{"formula": "trigonal Cd₂SiAg", "sg": "P3̄1m, No. 162", "xc": "ML-r²SCAN", "remark": "probably metallic, and in good metals electrons carry most of the heat", "minimum lattice thermal conductivity κ_min [W/(m K)]": 0.520}